orthorhombic OsAs<sub>2</sub> [Pnnm, orthorhombic], Os vacancy, in the growth that favours it most by ML-r2SCAN with HSE06 band edges (remark: further charges may be stable) => defect formation energy E^f for a mid-gap Fermi level 2.28 eV
64.4SiO<sub>2</sub>·13B<sub>2</sub>O<sub>3</sub>·22.6TeO<sub>2</sub> glass by ML-r2SCAN+rVV10 (remark: a learned potential made the glass) => elastic modulus (E) 48.2 GPa
largely disordered Sc3Ni on amorphous Al2O3 by ML-r2SCAN meta-GGA (remark: a learned potential made the glass) => work of adhesion W<sub>ad</sub> for rigid separation 4.47 J/m2
AuIn<sub>2</sub>(111)/ML ZrNCl junction by ML-r2SCAN+rVV10 with HSE06 band edges (remark: this method failed a lab check) => Schottky barrier Φ<sub>n</sub> 0.16 eV
ZrO2-terminated BaZrO<sub>3</sub>(001)–Pt<sub>3</sub>Sn(111) interface by ML-r2SCAN+rVV10 with HSE06 band edges => Schottky barrier Φ<sub>n</sub> 2.29 eV
cubic Mg<sub>20</sub>Y<sub>3</sub>P<sub>6</sub> [Fm-3m, cubic] by ML-r2SCAN meta-GGA => room-temperature resistivity 40.2 uOhm cm
triclinic Al<sub>2</sub>Ga<sub>5</sub>Zn [P-1, triclinic] by ML-r2SCAN meta-GGA => predicted band gap E<sub>g</sub> 0.00 eV
tetragonal In<sub>3</sub>CuSb<sub>2</sub>Se<sub>2</sub>(112) surface [P-4m2, tetragonal] by ML-r2SCAN meta-GGA => ionization potential 4.84 eV